Estimated by a model fitted to DFT

ML-predicted DFT-r2SCAN gives As migration by the interstitial mechanism in LaAlO3 (R-3c) (rhombohedral, charge +5) a migration barrier of 2.92 eV.

estimated DFT-HSE06 gives Se on N's site next to a vacancy of N in wurtzite GaN (P63mc) a binding energy (neutral defects, positive = bound) of 1.23 eV.

ML-estimated DFT-HSE06 gives the F_As–Ge_Ga complex in zinc-blende GaAs (F-43m, no. 216) a binding energy (neutral defects, positive = bound) of 0.84 eV.

ML-estimated DFT-r2SCAN predicts that diffusion of interstitial S in bixbyite Y2O3 (Ia-3, no. 206) (q = 0) has a migration barrier of 1.37 eV.